# ML estimates for real and hypothetical materials

## Tl(10-11)/cubic GaN(100) Schottky contact
ML-r2SCAN+rVV10 with HSE06 band edges results
remark: this method failed a lab check
n-type barrier height: 1.01 eV